Estimates, from a fitted model

For each compound: ML-estimated Debye temperature [kelvins]; ML-estimated volume per atom [Å³]
Rh0.39Co0.61 | 432 12.30
Ti0.6Pd0.4 | 329 15.95
MgSi3Pd | 394 16.86
Rh5Sn2C | 293 14.30
RhIrO | 312 12.35
Pd2InBa | 176 24.6
ReBa2ScO6 | 451 13.62
CoY2Li3H12 | 555 8.79
P-3m1 CaBe2Sb2 | 319 21.8
Fe0.7Ni0.3Sb2 | 310 20.4
SrCu2Te | 229 22.7
NiCeP | 322 18.38
DyGeCd | 276 22.1
Ce0.89P12Ir3.95Rh0.05 | 446 15.86
LaGe3N5 | 496 13.33
NaRe2Sb2 | 205 21.6
Dy2InRu | 224 22.8
As0.8Sn0.2 | 235 23.4
Al3Ni | 530 14.56
LaCu0.485Ag0.485Sb2 | 242 25.6
Im-3 Ba0.89Pt3.6Ir0.4O12 | 276 13.34
Ca0.42Sr0.58Pd3P | 226 17.28
Co2CuSe4 | 254 17.50
Mn0.12Nb2Ni0.88 | 348 15.73